Surrogate-model predictions

ML-predicted HSE06 run on bulk 2H-MoS2, first-neighbour pair formed by substitutional Re on the Mo site and Y at a site normally held by Mo finished: binding energy (positive if they attract) (Fermi level at the conduction band's bottom) = 0.53 eV
surrogate HSE06 run on quartz-type GeO2, first-neighbour pair formed by W on the Ge sublattice and one Fe atom in an interstitial position finished: pair binding energy for a Fermi level at mid-gap = -0.39 eV
ML-estimated HSE06 run on 4H-SiC (space group P63mc), nearest-neighbor pair of phosphorus in place of one carbon atom and a Bi_C substitution finished: binding energy, neutral complex from neutral partners = 0.88 eV
ML-predicted HSE06 run on α-Al2O3, Te occupying one O site paired with the Ge-on-Al substitution at nearest-neighbour distance (remark: shallow levels aren't counted) finished: +4/+3 level relative to the VBM = 0.26 eV
ML-estimated HSE06 run on rutile SnO2, nearest-neighbor pair of P in place of one Sn atom and Ge substituting for Sn (remark: shallow levels aren't counted) finished: location of ε(+2/+1) above the valence band edge = 0.34 eV
surrogate HSE06 run on ZrO2 (space group P42/nmc), C_i^+4, tetragonal finished: long-range migration barrier = 1.4 eV
estimated HSE06 run on c-In2O3, interstitial Li in the first coordination shell of Zn at a site normally held by In finished: binding energy (positive if they attract) (Zn_In(0) + Li_i(+1) → Zn_In–Li_i(+1)) = 0.39 eV
ML-estimated HSE06 run on α-quartz SiO2, nearest-neighbour configuration of a single Sc atom replacing Si and the Cu_i defect finished: complex binding energy for total charge +1 = 2.65 eV
ML-predicted HSE06 run on CuAu-I ordered InGaAs2 (space group P-4m2), F_As-O_i complex, an ordered alloy finished: neutral binding energy = 0.9 eV
ML-estimated HSE06 run on A-type La2O3, Al_La-B_La complex finished: binding energy (positive if they attract) (Al_La(0) + B_La(0) → Al_La–B_La(0)) = 0.35 eV
surrogate HSE06 run on β-Ga2O3, sodium replacing a gallium atom paired with an Y_Ga substitution finished: stabilization energy of the pair in Na_Ga(-1) + Y_Ga(0) → Na_Ga–Y_Ga(-1) = 0.15 eV
ML-estimated HSE06 run on silicon, one Fe atom in an interstitial position and a single C interstitial side by side (remark: shallow levels aren't counted) finished: ε(0/-1) − E_V = 1.04 eV
ML-estimated r2SCAN run on rock-salt TiN, W substituting N and migrating via a N vacancy finished: migration enthalpy = 3.87 eV
ML-predicted r2SCAN run on Au (space group Fm-3m), Au-site Be with an adjacent Au vacancy, fcc finished: migration energy = 0.32 eV
ML-estimated HSE06 run on h-BN (space group P63/mmc), I on N's site next to a vacancy of B finished: binding energy (positive if they attract) (I_N(+2) + v_B(0) → I_N–v_B(+2)) = 5.59 eV
ML-predicted r2SCAN run on fcc Ir, Br on the Ir site paired with a Ir vacancy finished: migration enthalpy = 1.82 eV
ML-estimated HSE06 run on ZB GaAs, Zr on Ga's site next to Zr on Ga's site (remark: shallow levels aren't counted) finished: (+2/+1) level measured from the valence band maximum = 1.23 eV
ML-predicted r2SCAN run on LiTaO3 (space group R3c), interstitially diffusing Se in the +2 charge state, rhombohedral finished: activation energy for migration = 1.3 eV
ML-predicted HSE06 run on HfZrO4 (space group Pc), complex of Al on the Zr site and substitutional Ta on the Zr sublattice, an ordered alloy (remark: shallow levels aren't counted) finished: (-4/-5) level measured from the valence band maximum = 5.56 eV
surrogate HSE06 run on bulk 2H-WS2, Zn on the W sublattice immediately neighbouring the Zn-on-W substitution (remark: shallow levels aren't counted) finished: ε(-2/-3) − E_V = 1.17 eV
ML-predicted HSE06 run on polar orthorhombic HfO2, La at a site normally held by Hf and an extra Fe atom between lattice sites side by side (remark: shallow levels aren't counted) finished: position of the +1/0 level above the VBM = 2.84 eV
ML-estimated HSE06 run on wurtzite AlN (space group P63mc), Si replacing an Al atom beside substitutional Mn on the Al sublattice (remark: shallow levels aren't counted) finished: thermodynamic +1/0 level above the valence band = 1.76 eV
ML-predicted HSE06 run on InGaZnO4 (space group P2/m), Hf-on-In substitution with one Na atom in place of a host Zn atom as its nearest neighbour, an ordered alloy (remark: shallow levels aren't counted) finished: +1/0 thermodynamic level below the CBM = 2.83 eV
ML-estimated HSE06 run on BeO (space group P63mc), vacancy-assisted Ta on Be sites (with V_Be) in charge state -2, wurtzite finished: kinetic barrier to long-range diffusion = 2.38 eV